ML-r2SCAN+rVV10 with HSE06 band edges gives the AlAs (110)/CuAlTe₂ (110) heterointerface an E_v(film) - E_v(substrate) of -0.38 eV.

ML-r2SCAN+rVV10 with HSE06 band edges predicts that Pnma SrZrO3(010) on Pnna GeAsSe(001) has an E_v(film) - E_v(substrate) of -0.32 eV.

ML-r2SCAN+rVV10 with HSE06 band edges predicts that the BaMg₂Sb₂ (0001)/RhF₃ (0001) heterointerface has an E_v(film) - E_v(substrate) of 2.07 eV.

ML-r2SCAN+rVV10 with HSE06 band edges predicts that Pm-3m RbCaF3(110) on Fd-3m La2Hf2O7(110) has an E_v(film) - E_v(substrate) of -2.95 eV.

ML-r2SCAN+rVV10 with HSE06 band edges predicts that the BaI₂ (001)/Bi₂Al₄O₉ (001) heterointerface has an E_v(film) - E_v(substrate) of 0.76 eV.

ML-r2SCAN+rVV10 with HSE06 band edges predicts that the BeO (101̄0)/InGaAs₂ (001) [zincblende (100)] heterointerface has an E_v(film) - E_v(substrate) of -4.46 eV.

ML-r2SCAN+rVV10 with HSE06 band edges predicts that the Sb₂Te₃ (0001)/TiO₂ (110) (P4₂/mnm) heterointerface has an E_v(film) - E_v(substrate) of 2.84 eV.

ML-r2SCAN+rVV10 with HSE06 band edges gives the Sr₂ZnN₂ (001)/B₆O (011̄2) heterointerface an E_v(film) - E_v(substrate) of 0.76 eV.

ML-r2SCAN+rVV10 with HSE06 band edges predicts that the NaAlF₄ (010)/Ba₂NI (0001) (R3̄m) heterointerface has an E_v(film) - E_v(substrate) of -4.55 eV.

ML-r2SCAN+rVV10 with HSE06 band edges predicts that Fm-3m SrO(100) on I-4 Cu2ZnSnS4(001) has an E_v(film) - E_v(substrate) of -1.68 eV.

ML-r2SCAN+rVV10 with HSE06 band edges gives the La₄O₄Se₃ (100)/CeO₂ (111) heterointerface an E_v(film) - E_v(substrate) of 1.88 eV.

ML-r2SCAN+rVV10 with HSE06 band edges gives the HfGeO₄ (001)/AlP (111)A heterointerface an E_v(film) - E_v(substrate) of -3.64 eV.

ML-r2SCAN+rVV10 with HSE06 band edges gives R-3m KLaTe2(0001) on P42/mnm GeO2(101) an E_v(film) - E_v(substrate) of 3.77 eV.

ML-r2SCAN+rVV10 with HSE06 band edges predicts that the PbSb₂O₆ (101̄1)/Sr₃SiO (010) heterointerface, fit 3 has an E_v(film) - E_v(substrate) of -2.90 eV.

ML-r2SCAN+rVV10 with HSE06 band edges predicts that the IrAs₃ (100)/AlInP₂ (100) [zincblende (110)] heterointerface has an E_v(film) - E_v(substrate) of 1.53 eV.

ML-r2SCAN+rVV10 with HSE06 band edges gives the CaTiO₃ (100)/WSe₂ (0001) heterointerface an E_v(film) - E_v(substrate) of -2.46 eV.

ML-r2SCAN+rVV10 with HSE06 band edges predicts that the AgIn₅Se₈ (001)/GaAs (100) heterointerface has an E_v(film) - E_v(substrate) of -1.59 eV.

ML-r2SCAN+rVV10 with HSE06 band edges predicts that the ScTaO₄ (010)/CdCN₂ (011̄2) heterointerface, fit 2 has an E_v(film) - E_v(substrate) of -1.86 eV.

ML-r2SCAN+rVV10 with HSE06 band edges predicts that P42/nmc HfO2(100) on C2/m Ga2O3(100) has an E_v(film) - E_v(substrate) of 0.27 eV.

ML-r2SCAN+rVV10 with HSE06 band edges gives the SrS (100)/Rb₂Se₃ (110) heterointerface an E_v(film) - E_v(substrate) of -0.50 eV.

ML-r2SCAN+rVV10 with HSE06 band edges gives the OsP₂ (101)/RbI (100) heterointerface an E_v(film) - E_v(substrate) of 1.87 eV.

ML-r2SCAN+rVV10 with HSE06 band edges gives the monoclinic Al₂O₃ (100)/Bi₂TeO₆ (010) heterointerface an E_v(film) - E_v(substrate) of -0.18 eV.

ML-r2SCAN+rVV10 with HSE06 band edges gives Aea2 Si2CN4(100) on P4/nmm AgLaOS(001) an E_v(film) - E_v(substrate) of -1.73 eV.

ML-r2SCAN+rVV10 with HSE06 band edges predicts that C2/m As2Te3(100) on Imma Zn2SnO4(100) [spinel (110)], fit 2 has an E_v(film) - E_v(substrate) of 2.04 eV.